Estimated by a model fitted to DFT

According to ML-estimated DFT-r2SCAN, N-vacancy-assisted migration of N-site B in WC-type TaN has a migration barrier of 4.43 eV.